Machine-learning estimates, not calculations

{"compound": "Cu2O", "space_group": "Pn-3m", "system": "Nb on Cu's site next to interstitial C", "method": "ML-estimated DFT-HSE06", "remark": "shallow levels aren't counted", "transition level above valence band (+2/+1) [eV]": 0.07}
{"compound": "beta-trisilicon tetranitride", "system": "C-for-N substitution neighboring a C-for-Si substitution", "method": "surrogate DFT-HSE06", "remark": "shallow levels aren't counted", "transition level above valence band (+2/+1) [eV]": 0.46}
{"compound": "m-hafnium(IV) oxide", "system": "P-for-Hf substitution neighboring interstitial K", "method": "estimated DFT-HSE06", "remark": "shallow levels aren't counted", "transition level above valence band (0/-2) [eV]": 4.66}
{"compound": "zinc-blende SiGe", "space_group": "F-43m", "system": "Au on Ge's site next to Pt on Si's site, an ordered alloy", "method": "surrogate DFT-HSE06", "remark": "shallow levels aren't counted", "transition level above valence band (-1/-2) [eV]": 0.87}
{"compound": "cubic yttrium sesquioxide", "space_group": "Ia-3, #206", "system": "Mg-for-Y substitution neighboring a Si-for-Y substitution", "method": "surrogate DFT-HSE06", "remark": "shallow levels aren't counted", "transition level above valence band (0/-2) [eV]": 4.91}
{"compound": "rutile (titanium(IV) oxide)", "system": "K-for-Ti substitution neighboring interstitial Fe", "method": "ML-predicted DFT-HSE06", "remark": "shallow levels aren't counted", "transition level above valence band (+3/+2) [eV]": 0.44}
{"compound": "2H-aluminium nitride", "system": "Mo-for-Al substitution neighboring a Zr-for-Al substitution", "method": "ML-estimated DFT-HSE06", "remark": "shallow levels aren't counted", "transition level above valence band (+4/+3) [eV]": 0.35}
{"compound": "bixbyite diindium trioxide", "space_group": "Ia-3, #206", "system": "C-for-In substitution neighboring a Cl-for-O substitution", "method": "surrogate DFT-HSE06", "remark": "shallow levels aren't counted", "transition level above valence band (+2/+1) [eV]": 2.42}